formula & space group & case & functional & remark & result \\
\hline
K4PdAs2S8 & P-1 & - & ML-r2SCAN+rVV10 & - & effective mass of holes 4.4 m₀ \\
Np3Nb4Hg5Cl12O18 & P-3c1 & - & ML-r2SCANh & - & static ε$_{r}$ 12.5 \\
tetragonal Cu$_{4}$ScTe$_{4}$ & I-42m & - & ML-r2SCAN meta-GGA & - & ħω_p 2.55 eV \\
In(101) on Pb-ended PbTiO3(100) (tetragonal perovskite structure) & - & - & ML-r2SCAN+rVV10 & this method failed a lab check & work of separation W$_{sep}$ 0.52 J/m² \\
a-Y$_{0.45}$Zr$_{0.33}$Si$_{0.22}$O$_{x}$ & - & - & ML-r2SCAN+rVV10 & a learned potential made the glass & modulus of elasticity 113 GPa \\
Y2AlH2 & I4/mmm & (103) surface & ML-RPBE & - & CO adsorption energy using the revised PBE functional of Hammer, Hansen and Nørskov -1.32 eV \\
monoclinic Sr$_{3}$Si$_{2}$As$_{4}$ & C2/c & selenium atom occupying an arsenic lattice site (SeAs) & ML-DD-RSH-CAM & further charges may be stable & (1+/0) level relative to the valence band maximum 1.57 eV \\
GaSiNSe2 & P-1 & - & ML-r2SCAN+rVV10 & - & shear modulus 23.8 GPa \\
a-Ga–Sb–S (10 at.% Ga, 49 at.% Sb and 41 at.% S) & - & - & ML-r2SCAN+D3 & a learned potential made the glass & formation energy per atom (ΔE$_{f}$) -0.22 eV per atom \\
orthorhombic Pt$_{8}$Cu$_{7}$Ga$_{3}$ & Cmmm & (100) slab & ML-r2SCAN+rVV10 & - & WF 4.95 eV \\
monolayer WSSe (Se side down) on Ru(10-11) & - & - & ML-r2SCAN+rVV10 & - & work of separation without relaxation 1.33 J/m² \\
tetragonal MgZr$_{6}$V$_{4}$O$_{22}$ & I4/mmm & - & ML-r2SCAN+U and HSE06 & - & static ε$_{r}$ 41.6 \\
cubic Pd & Im-3m & titanium dissolved at low concentration & ML-r2SCAN meta-GGA & - & dissolution energy from the elemental solute -3.24 eV \\
a-Ge–Sb–Te (21 at.% Ge, 19 at.% Sb and 60 at.% Te) & - & - & ML-r2SCAN meta-GGA & a learned potential made the glass & dielectric constant κ (static) 39.2 \\
Hf2NiCu3Sn2 & P3m1 & - & ML-r2SCAN meta-GGA & - & incompressibility 141 GPa \\
hexagonal NaCaP & P6$_{3}$/mmc & (0001) slab & ML-r2SCAN meta-GGA & - & ionisation energy 2.44 eV \\
junction between Si$_{1-x}$Ge$_{x}$ (x = 0.90625) and In$_{0.0625}$Al$_{0.8125}$Ga$_{0.125}$As$_{0.4375}$P$_{0.5625}$ grown on GaAs(001) & - & - & ML-HSE06 with spin–orbit coupling & this method failed a lab check & ΔE$_{c}$ (In$_{0.0625}$Al$_{0.8125}$Ga$_{0.125}$As$_{0.4375}$P$_{0.5625}$ relative to Si$_{0.09375}$Ge$_{0.90625}$) -0.14 eV \\
GdSb3O6 & C2 & - & ML-r2SCAN+rVV10 & - & shear modulus 25.1 GPa \\
Ni host with La solute at T = 850 K & - & - & ML-r2SCAN meta-GGA & - & ΔG$_{seg}$ (bulk → GB) -2.19 eV \\
triclinic ordered Zn$_{0.5}$Cd$_{0.5}$InGaSe$_{3}$S & P1 & - & ML-r2SCAN and r2SCAN+rVV10 & - & static ε$_{r}$ 9.7 \\
SrTe & Fm-3m & (100) surface & ML-r2SCAN meta-GGA & - & ionisation energy 4.73 eV \\
monoclinic Ho(NO$_{3}$)$_{3}$ & P2$_{1}$/c & - & ML-r2SCAN+rVV10 & - & electron effective mass m* 3.8 m₀ \\
a-Al$_{0.41}$Sr$_{0.34}$Zr$_{0.25}$O$_{x}$ & - & - & ML-r2SCAN with HSE06's shift & a learned potential made the glass; this method failed a lab check & estimated Tauc band gap 5.45 eV \\
Pd2AgAl & P4/mmm & neutral Al vacancy, Al-rich & ML-r2SCAN meta-GGA & - & ΔE$_{f}$ 2.49 eV \\
monoclinic Ir$_{3}$Ni$_{7}$ & C2/m & - & ML-r2SCAN, quasi-harmonic to first order & - & average linear CTE at room temperature (r2SCAN) 9.3 10⁻⁶/K \\
orthorhombic K$_{2}$Co$_{3}$S$_{4}$ & Fmmm & - & ML-r2SCAN meta-GGA & - & ΔE$_{f}$ -0.81 eV per atom \\
amorphous Hf41Zr35Si18Ti6 oxide & - & - & ML-r2SCAN meta-GGA & a learned potential made the glass & dielectric constant κ (static) 17.1 \\
cubic CaS(100) on a tetragonal CuGaS$_{2}$(103) substrate & - & - & ML-r2SCAN+rVV10 & this method failed a lab check & work of separation W$_{sep}$ 0.59 J/m² \\
tetragonal La$_{2}$YSb$_{2}$ & P4/mbm & - & ML-DFT (PBEsol) & - & incompressibility 62 GPa \\
orthorhombic GeAs$_{2}$ & Pnma & - & ML-r2SCAN+rVV10 & - & electron effective mass m* 0.241 m₀ \\
amorphous Sb32S40Te28 & - & - & ML-r2SCAN+rVV10 & a learned potential made the glass & formation energy per atom (E$_{form}$) -0.09 eV per atom \\
triclinic MnVBiO$_{6}$ & P1 & (012) slab, from the bulk band edges & ML-r2SCAN+U & - & ionisation energy 6.85 eV \\